Output of a DFT surrogate for possibly hypothetical materials (not calculations)

| Formula | Symmetry | Functional | Abbe no. |
|---|---|---|---|
| CaZn3PdWS2O14 | R-3 | ML-r2SCAN shifted to the HSE06 gap | 22.9 |